ML-r²SCAN+rVV10 predicts that monoclinic Cr2TaS6 (C2/m) has a plasma frequency of 1.7 eV.
ML-r2SCAN predicts that the dilute limit of In doping in β-W has an enthalpy of dissolution of the solute from its elemental form of 1.9 eV.
ML-r2SCAN gives amorphous Al44Hf38La18 oxide (remark: a learned potential made the glass) an ε(0) of 16.
an ML model of a dielectric-dependent hybrid + SOC predicts that an AgTaO3/SrHf0.25Ti0.75O3 heterostructure, pseudomorphic on LaScO3(001) (remark: this method failed a lab check) has a CBO (second layer − the first layer) of -0.1 eV.
ML-r2SCAN gives Si and Pb on each other's sites in Rb2PbSi3O9 (P63/m) (charge: 0) an energy required to interchange two atoms on nearby lattice sites of 3.1 eV.
ML-r2SCAN gives the (20-1) surface of Cs2YReN4 (P21/m) an IP of 2.5 eV.
ML-r²SCAN with HSE06's shift gives amorphous B77Al23 oxide (remark: a learned potential made the glass; this method failed a lab check) an estimated optical band gap Eg from the Tauc plot of 7.4 eV.
ML-r²SCAN+rVV10 predicts that Ba(110) on B-ended NbB2(0001) (aluminium diboride structure) (remark: this method failed a lab check) has a work of interfacial separation per unit area of 2.8 J/m2.
ML-r²SCAN with HSE06 band edges gives arsenic substituting for sulfur in cubic MgS (Fm-3m) (remark: further charges may be stable) a trap level Et − Ev (0/−) of 1.5 eV.
ML-DD-RSH-CAM with spin-orbit coupling gives rhombohedral K2YSbSe4 (R-3m) an estimated electronic band gap of 1.8 eV.
ML-r2SCAN gives Nb4InGaC2 (P-6m2) a bulk modulus of 178 GPa.
ML-r2SCAN gives amorphous Si54Ta46 oxide (remark: a learned potential made the glass) an estimated bandgap with tail states of 4.0 eV.
ML-r2SCAN predicts that monoclinic Rb3NaV2O7 (C2/m) has an E_form of -2.5 eV/atom.
ML-r²SCAN with HSE06's shift gives a-Ti–Al–Ta–O (27.7 at.% Ti, 3 at.% Al, 2.7 at.% Ta and 66.6 at.% O) (remark: a learned potential made the glass; this method failed a lab check) an estimated optical band gap Eg from the Tauc plot of 4.1 eV.
ML-r²SCAN with HSE06 band edges gives GdB6 on AlGaN2(0001) (remark: this method failed a lab check; 4f levels left out) an electron Schottky barrier of 0.6 eV.
ML-r2SCAN gives monoclinic Li4TmInO6 (C2) an ion-clamped dielectric constant (r²SCAN) of 3.7.